# Predictions of a model fitted to DFT for materials that may not exist

Within ML-DFT (r2SCAN), the (121) surface plane of TiFe3NiPd12 [I4/m] is found to have an azimuthally averaged tensile surface stress of 1.87 N/m.
Sr2RhPdMg4 [Amm2] was studied in ML-DFT (r2SCAN), where its bare Drude plasma energy equals 4.08 eV.
Within ML-DFT (r2SCAN), BaSr2Al [P4mm] is found to have an elastic constant C33 of 27 GPa.
Within ML-r2SCAN+rVV10, Cs2CdInBr7 [Amm2] is found to have a transverse speed of sound of 1.34 km/s.